Predictions of a model fitted to DFT for materials that may not exist.

When the ZrSe$_{3}$ monolayer/NbSe$_{2}$ interface is calculated with ML-r2SCAN+rVV10 with HSE06 band edges (remark: this method failed a lab check), the n-type Schottky barrier is 1.0 eV. We ran ML-r2SCAN with HSE06's shift on a-Mg$_{23.8}$Si$_{22}$O$_{27.1}$N$_{27.1}$ (remark: a learned potential made the glass; this method failed a lab check) and found that its predicted E$_{Tauc}$ is 4.5 eV.